Estimates from a network trained on simulations for real and hypothetical materials (not calculations)

| Compound | Space group | Case | Theory | Result |
|---|---|---|---|---|
| Ba2Ge3Te2Se6 | C2/m, No. 12 | - | ML-r2SCAN+rVV10 | formation energy with spin-orbit coupling -0.91 eV/atom |
| CuSrF4 | I4/mcm, No. 140 | - | ML-r²SCAN | elastic constant (C33) 120 GPa |
| CrV(PO4)2I2 | P-1 | at 300 K | ML-r2SCAN+U | median free path (heat carriers) 24.6 nm |
| SnIn2Br6 | R3, No. 146 | - | ML-r2SCAN+rVV10 | elastic constant (C12) 8 GPa |
| Mg2Si2Al | C2/m, No. 12 | - | ML-r²SCAN | elastic constant (C11) 111 GPa |
| InMgKN2O3 | Pmc21, No. 26 | at 300 K | ML-r²SCAN | lattice thermal conductivity 1.62 W/(m K) |
| HfSrTeO6 | P312, No. 149 | - | ML-r2SCAN shifted to the HSE06 gap | estimated onset above band gap 0.538 eV |
| MgAu2Ga2In | P-3m1 | - | ML-r²SCAN | reflectance (633 nm) 75.0 % |
| AgCu3Mg4ThY2 | Cmm2, No. 35 | - | ML-r²SCAN | interband ε2 (0.5 eV) 104 |
| Ba2Zn6GaAg | C2/m | - | ML-r²SCAN | mean interband ε2 from 800 to 2500 nm 45.2 |
| chromium(III) chloride | R-3, No. 148 | - | ML-r2SCAN+U+rVV10 | vibrational free energy (600 K) -118 meV/atom |
| MoTaTi | I4mm, No. 107 | - | ML-r²SCAN | reflectance (633 nm) 55.7 % |